Nb2LiNa3Se6 in C2/m | ML-r²SCAN+rVV10 | plasma energy ħω_p 1.71 eV
Cd0.9375Mg0.0625S0.5Se0.5/Hg0.25Mg0.75S0.625Te0.375 heterojunction, coherently strained to (001)-oriented MgSe0.8125Te0.1875 | ML-HSE06 + SOC (remark: this method failed a lab check) | valence-band edge of Cd0.9375Mg0.0625S0.5Se0.5 above that of Hg0.25Mg0.75S0.625Te0.375 -0.38 eV
non-crystalline SiC0.304N0.87 (density 2.861 g/cm³) | ML-r²SCAN+rVV10 (remark: a learned potential made the glass) | Young modulus 260 GPa
calcium hydrosulfide (Ca(SH)2) in P-3m1 | ML-GW (G₀W₀@HSE06) | predicted band gap 6.26 eV
film of TiC(100) [Fm-3m] on Hf(0001) [P63/mmc] | ML-r²SCAN+rVV10 (remark: this method failed a lab check) | work of interfacial separation 3.83 J m⁻²
Sn2Ba5Sb6 in Pbam, interstitial Sb diffusion, path: the easiest | ML-HSE06 on a learned potential's paths | migration energy barrier 0.63 eV
NbDyCa2O6 in P21/c, point defect Ca_Dy | ML-r²SCAN with HSE06 band edges (remark: further charges may be stable; 4f levels left out) | (0/-) thermodynamic transition level above the valence band edge 0.99 eV
Mo2BiTi8Ba3As4 in P-6, point defect v_As^{0}, As-rich regime | ML-r²SCAN | defect formation energy 4.32 eV
In0.1875Al0.6875Ga0.125As0.375P0.625/AlAs heterojunction, coherently strained to (001)-oriented Zn0.3125Cd0.6875S | ML-HSE06 + SOC (remark: this method failed a lab check) | conduction-band edge of AlAs above that of In0.1875Al0.6875Ga0.125As0.375P0.625 0.08 eV
Ga3VSc2 in R-3m | ML-PBEsol | bulk modulus 109 GPa
K3GaB2O6 in Pnnm | ML-r²SCAN0 (remark: without LO-TO splitting) | highest-frequency Γ mode without LO–TO splitting 1420 1/cm
Cd2PtCa in Pnma, (210) face | ML-RPBE | S adsorption energy (RPBE) -1.47 eV
HgMg3S4 in P-43m, point defect Au_i | an ML model of the study of a defect (r²SCAN, against HSE06's band edges) (remark: further charges may be stable) | ΔHf of the defect at EF = E_VBM + Eg/2 in its most favorable growth limit 1.24 eV
ZnSiAsP in I212121 | ML-HSEsol | static εr 11.2
Cr5Ge3 in P6122, (10-10) face | ML-r²SCAN | WF 4.63 eV
ScPO4(110) [I41/amd]/ThSe2(101) [Pnma] junction | ML-r²SCAN+rVV10 with HSE06 band edges | valence-band edge of ScPO4 above that of ThSe2 -3.63 eV
Re6AlUB9C2 in Pm, (101) face | ML-r²SCAN | WF 4.44 eV
Co4Cr11 in P42/mnm, point defect v_Cr^{0}, Cr-rich regime | ML-r²SCAN | defect formation energy 1.44 eV
amorphous Ge24Si21As8Se27S20 | ML-r²SCAN+D3 (remark: a learned potential made the glass) | predicted bandgap without tail states 1.69 eV
Mg3Ba5F16 in Cmm2 | ML-r²SCAN | shear modulus G 30.0 GPa
Cmcm TiSi2(010) on P42/mnm TiO2(100) | ML-r²SCAN+rVV10 (remark: this method failed a lab check) | work of interfacial separation 1.80 J m⁻²
β-Al0.25In0.25Ga1.5O3/β-Al1.25Ga0.75O3 heterojunction, coherently strained to (010)-oriented β-Al0.75In0.5Ga0.75O3 | an ML model of a dielectric-dependent hybrid + SOC (remark: this method failed a lab check) | valence-band edge of β-Al0.25In0.25Ga1.5O3 above that of β-Al1.25Ga0.75O3 0.08 eV
SnIrY in Pnma | ML-r²SCAN | shear modulus G 40.5 GPa
CuBiSnSe4 in I-4, (112) surface | ML-r²SCAN+rVV10 | ionization energy 5.28 eV